ML estimates for materials that may not exist (not calculations).

Calculations on Mg2ZnF6 in No. 164 with ML-r2SCAN meta-GGA yield a vib. free energy (600 K) of -65 meV/atom.
Calculations on Eu2LaO3 in No. 71 with ML-r2SCAN meta-GGA yield a vib. free energy (600 K) of -132 meV/atom.
With ML-r2SCAN meta-GGA, we obtain for LiNd2OsO6 in No. 14 a vib. free energy (600 K) of -60 meV/atom.
Calculations on CaAl2Si2O8 (CAS2) in No. 14 with ML-r2SCAN meta-GGA yield a vib. free energy (600 K) of 6 meV/atom.
With ML-r²SCAN+U+rVV10, we obtain for Po3PbBr6F2 in No. 186 a vib. free energy (600 K) of -247 meV/atom.
Calculations on FrSmMnSe3 in No. 63 with ML-r²SCAN+rVV10 yield a vib. free energy (600 K) of -220 meV/atom.
With ML-r2SCAN meta-GGA, we obtain for Mg2Ag in I4/mmm a vib. free energy (600 K) of -164 meV/atom.
Calculations on KSrCaYTe4 in Imma with ML-r²SCAN+rVV10 yield a vib. free energy (600 K) of -221 meV/atom.